Surrogate-model predictions

formula, symmetry, case, theory, result
wurtzite AlN, P63mc, Hf on Al's site next to interstitial Co, estimated HSE06, neutral-state association energy 1.19 eV
monoclinic HfO2, -, nearest-neighbour configuration of a single Na atom replacing Hf and Nb at a site normally held by Hf, surrogate HSE06, binding energy of the neutral pair 3.31 eV
A-type La2O3, -, Si at a site normally held by La directly beside Si on the La sublattice, ML-estimated HSE06, binding energy (attraction positive) for Si_La(+1) + Si_La(+1) → Si_La–Si_La(+2) 0.33 eV
molybdenite (MoS2), P63/mmc, P_S-Zn_Mo pair, ML-estimated HSE06, binding energy (positive if they attract) (P_S(-1) + Zn_Mo(0) → P_S–Zn_Mo(-1)) 0.92 eV
α-Al2O3, R-3c, substitutional carbon on the aluminum sublattice paired with a sodium atom at an interstitial site, estimated HSE06, "binding energy, neutral complex from neutral partners 4.52 eV"
InGaZnO4, P2/m, "complex of a niobium atom occupying an indium site and oxygen replacing a gallium atom, an ordered alloy", ML-HSE06, binding energy (attraction positive) for Nb_In(+2) + O_Ga(0) → Nb_In–O_Ga(+2) 0.36 eV
zinc-blende CdTe, -, C_Te-Ga_Cd pair, ML-estimated HSE06, energy gain upon C_Te(-2) + Ga_Cd(+1) → C_Te–Ga_Cd(-1) 0.77 eV
zinc-blende GaP, F-43m, one Ge atom in place of a host Ga atom next to substitutional Hf on the Ga site, ML-HSE06, binding energy (positive if they attract) (Fermi level at mid-gap) -0.31 eV